Machine-learning estimates, not calculations

Formula  Theory  Remark  Result
tetragonal MoO₂(101)/MoSe₂(0001)  ML-estimated r²SCAN+rVV10  this method failed a lab check: work of separation  work per unit area to separate the interface into two free surfaces 0.68 J m⁻²
monoclinic MoO₂(101̄)/CoF₂(101)  ML-estimated r²SCAN+rVV10  this method failed a lab check: work of separation  work per unit area to separate the interface into two free surfaces 2.27 J m⁻²
V(110)/MoB₂(101̄1)  ML-estimated r²SCAN+rVV10  -  work per unit area to separate the interface into two free surfaces 5.72 J m⁻²
TaNi₂(001)/Nb₅Se₄(110)  ML-estimated r²SCAN+rVV10  -  work per unit area to separate the interface into two free surfaces 2.2 J m⁻²
LaMg₃(100)/MoSi₂(110)  ML-estimated r²SCAN+rVV10  -  work per unit area to separate the interface into two free surfaces 2.33 J m⁻²
TiAl₃(001)/BaNb₄O₆(001)  ML-estimated r²SCAN+rVV10  -  work per unit area to separate the interface into two free surfaces 1.96 J m⁻²
Nb(110)/pseudobrookite-structured Ta₃N₅(011)  ML-estimated r²SCAN+rVV10  this method failed its lab check  reversible work per unit area to separate the interface into two free surfaces 2.76 J m⁻²
Sc₅Ge₃(0001)/Rh(110)  ML-estimated r²SCAN+rVV10  -  work per unit area to separate the interface into two free surfaces 5.03 J m⁻²
TiSb₂(110)/CaSe(100)  ML-estimated r²SCAN+rVV10  this method failed a lab check: work of separation  work per unit area to separate the interface into two free surfaces 0.45 J m⁻²
Pm-3m SrZrO3(110) on I4mm Pb2ZrTiO6(100) [perovskite (110)]  ML-estimated r²SCAN+rVV10  -  work per unit area to separate the interface into two free surfaces 2.97 J m⁻²
ZrRu(111)/Ge(100)  ML-estimated r²SCAN+rVV10  this method failed a lab check: work of separation  work per unit area to separate the interface into two free surfaces 3.94 J m⁻²
SiO₂(001) (P4₁2₁2)/CuBS₂(101)  ML-estimated r²SCAN+rVV10  -  work per unit area to separate the interface into two free surfaces 1.42 J m⁻²
CuAu₃(100)/Ba₅Sb₄(100)  ML-estimated r²SCAN+rVV10  this method failed a lab check: work of separation  work per unit area to separate the interface into two free surfaces 1.96 J m⁻²
Ta₂N(112̄1̄)/Ag(110)  ML-estimated r²SCAN+rVV10  -  work per unit area to separate the interface into two free surfaces 2.42 J m⁻²
I-4m2 KGa3(112) on Fm-3m LaP(100)  ML-estimated r²SCAN+rVV10  -  work per unit area to separate the interface into two free surfaces 0.96 J m⁻²
Ti₂GaC(0001)/Hf₅Ge₃(101̄0)  ML-estimated r²SCAN+rVV10  -  work per unit area to separate the interface into two free surfaces 4.18 J m⁻²
Rh(100)/SrZn₂As₂(0001)  ML-estimated r²SCAN+rVV10  this method failed a lab check: work of separation  work per unit area to separate the interface into two free surfaces 2.66 J m⁻²
RuAl(110)/TaN(112̄0) (ε-TaN type)  ML-estimated r²SCAN+rVV10  this method has passed no lab check, and failed one on pairs that react  reversible work per unit area to separate the interface into two free surfaces 3.15 J m⁻²
LaPb₃(110)/LiTl(110)  ML-estimated r²SCAN+rVV10  -  work per unit area to separate the interface into two free surfaces 1.14 J m⁻²
HoRh(110)/Tl(101̄0)  ML-estimated r²SCAN+rVV10  -  work per unit area to separate the interface into two free surfaces 1.71 J m⁻²
Ta₂AlC(0001)/SiC(111)A (F4̄3m)  ML-estimated r²SCAN+rVV10  this method failed a lab check: work of separation  work per unit area to separate the interface into two free surfaces 5.26 J m⁻²
P63/mmc Os(0001) on I4/mcm Fe2B(101)  ML-estimated r²SCAN+rVV10  -  work per unit area to separate the interface into two free surfaces 4.81 J m⁻²
TiIr₃(100)/Nb₃Sn(100)  ML-estimated r²SCAN+rVV10  -  work per unit area to separate the interface into two free surfaces 5.36 J m⁻²
Pm-3m PrHg(110) on P63/mmc Ti3SiC2(0001)  ML-estimated r²SCAN+rVV10  -  work per unit area to separate the interface into two free surfaces 2.71 J m⁻²